Estimated by a model fitted to DFT

monoclinic HfO₂ (P2₁/c), interstitial tungsten (Wᵢ) diffusion, +1 charge state; surrogate DFT-r2SCAN; migration barrier: 2.97 eV
3C-SiC (F-43m), diffusion of the In_C-V_C complex, -2 charge state; surrogate DFT-r2SCAN; migration barrier: 5.16 eV